Neural-network predictions for possibly hypothetical materials.

With ML-r2SCAN+rVV10 with HSE06 band edges, we obtain for P2/c ZnWO4(111) on F-43m GaAs(110) a VBO (film − the substrate) of -3.29 eV. Calculations on Pnnm CaBr2 (100) deposited on I4_1/amd BaCu2O2 (100) with ML-r2SCAN+rVV10 with HSE06 band edges yield a VBO (film − the substrate) of -3.32 eV. With ML-r2SCAN+rVV10 with HSE06 band edges, we obtain for R-3c Fe2O3(01-12) on P63mc InN(10-10) a VBO (film − the substrate) of -0.75 eV. Calculations on R-3m LaCuO2 (11-20) deposited on P4_2/nmc ZrO2 (001) with ML-r2SCAN+rVV10 with HSE06 band edges yield a VBO (film − the substrate) of 2.30 eV.